Nb3Mo in Pm-3n, no. 223, neutral missing Mo atom, Mo-rich limit
functional: ML-r2SCAN
change of net moment: -0.01 μB

PbTaS4 in C2/m, no. 12
functional: ML-r2SCAN+rVV10
states at the Fermi level: 0.321 per eV per atom

CrOsO4 in Pbcn, no. 60
functional: ML-r2SCAN+U and HSE06
refractive index: 3.02

Cu5In in P-62m, no. 189
functional: ML-r2SCAN
states at the Fermi level: 0.296 per eV per atom

CuS3O3F2 in R-3, no. 148
functional: ML-r2SCAN+rVV10
mean phonon frequency: 364 cm-1

Ba2Zn(BO3)2 in C2/m, no. 12
functional: ML-r2SCAN
r2SCAN gap without the coupling: 4.53 eV

NaMnInBr4 in P21/m, no. 11
functional: ML-r2SCAN+rVV10
electron density of states mass: 1.69 m_e

CuZn3AlS5 in P1, no. 1
functional: ML-r2SCAN
size of hydrostatic d: 0.31 pC/N